## Al₀.₁₈₇₅Ga₀.₈₁₂₅N–In₀.₀₆₂₅Al₀.₃₁₂₅Ga₀.₆₂₅N heterointerface, (101̄0) orientation, at the in-plane lattice constant of Al₀.₁₈₇₅Ga₀.₈₁₂₅N
ML-HSE06 with spin–orbit coupling results
remark: this method failed a lab check
barrier height for electrons going from Al₀.₁₈₇₅Ga₀.₈₁₂₅N to In₀.₀₆₂₅Al₀.₃₁₂₅Ga₀.₆₂₅N: -0.1 eV